# Learned estimates of DFT results (not simulated directly)

cubic GeTe (111) with a CaMoO4 (112) overlayer by ML-r²SCAN+rVV10 with HSE06 band edges -> hole barrier from CaMoO4 into GeTe -4.52 eV